Ag4IrRuO7F7 in P422, no. 89 by ML-r²SCAN+U → bulk elastic modulus 61 GPa